Machine-learning estimates, not calculations

h-BN, La_B–Mo_B by ML-predicted HSE06 hybrid DFT => E_bind (neutral defects, positive = bound) 0.88 eV
rutile TiO₂, Ca_Ti–Ga_Ti by ML-estimated HSE06 hybrid DFT => E_bind (Ca_Ti⁰ + Ga_Ti⁰ -> (Ca_Ti-Ga_Ti)⁰, positive = bound) 0.57 eV